Estimated by a model fitted to DFT

formula  functional  remark  work of separation [J/m²]
MgGeP2(100)/MgSiAs2(100)  ML-estimated r2SCAN+rVV10  -  2.3
LaZn(110)/YPtSb(110)  ML-estimated r2SCAN+rVV10  this method failed a lab check: work of separation  2.1
Pm-3m TiRe(100) on R-3 Ba2BiSbO6(01-12)  ML-estimated r2SCAN+rVV10  this method failed a lab check: work of separation  1.5
Pb(111)/IrSi(010)  ML-estimated r2SCAN+rVV10  -  1.9
NiGe(011)/IrSi(011)  ML-estimated r2SCAN+rVV10  -  3.4
ScNbO4(010)/MgCN2(01-12)  ML-estimated r2SCAN+rVV10  -  1
V2GaC(0001)/ZrGe2(021)  ML-estimated r2SCAN+rVV10  -  4
Ag(100)/SrP(10-10)  ML-estimated r2SCAN+rVV10  this method failed a lab check: work of separation  1.4
cubic GeTe(110)/K3Sb(10-10)  ML-estimated r2SCAN+rVV10  -  0.5
Pm-3m TiIr3(111) on Fm-3m Mg2Sn(111)  ML-estimated r2SCAN+rVV10  this method failed a lab check: work of separation  2.5
CaF2(110)/Ca3WO6(001)  ML-estimated r2SCAN+rVV10  -  1.1
Ru(0001)/Ti-terminated Ti2SnC(0001) (211 MAX structure) interface  ML-estimated r2SCAN+rVV10  this method has passed no lab check, and failed one on pairs that react  5.6